Surrogate-model predictions

crystal	functional	remark	interfacial work of separation [J/m^2]
ZrH₂ (101)/PdGe (011)	ML-estimated r2SCAN+rVV10	-	2.2
AlB₂ (101̄2)/Mo₃B₂ (100)	ML-estimated r2SCAN+rVV10	-	4.6
LaH₂ (111)/Y₂BiO₂ (101)	ML-estimated r2SCAN+rVV10	-	1.7
LaMg₂ (111)/GaGeTe (0001)	ML-estimated r2SCAN+rVV10	this method failed a lab check: work of separation	1
TaTe₂ (201̄)/PbO (100)	ML-estimated r2SCAN+rVV10	this method failed a lab check: work of separation	0.3
CuPd(110) on TiSi2(001) (C49 structure)	ML-estimated r2SCAN+rVV10	this method has passed no lab check, and failed one on pairs that react	3.7
Ir (100)/PtAs₂ (100)	ML-estimated r2SCAN+rVV10	this method failed a lab check: work of separation	3.4
LaSn₃ (110)/AgLaOS (102)	ML-estimated r2SCAN+rVV10	this method failed a lab check: work of separation	1.2
Ti₃O (0001)/AuSn₄ (001)	ML-estimated r2SCAN+rVV10	-	2.8
TmN (100)/PbS (100)	ML-estimated r2SCAN+rVV10	-	0.7
PdGa (110)/TiS₃ (001)	ML-estimated r2SCAN+rVV10	this method failed a lab check: work of separation	1
NbPd₃ (101)/Li₂S (110)	ML-estimated r2SCAN+rVV10	this method failed a lab check: work of separation	1.4